{"compound": "Mg3Co2Ga7", "space_group": "C2/c, No. 15", "method": "ML-DFT-r2SCAN", "plasma energy [eV]": 3.13}
{"compound": "Fe27Co18Si3Ni2", "space_group": "R-3m, No. 166", "method": "ML-DFT-r2SCAN", "plasma energy [eV]": 5.11}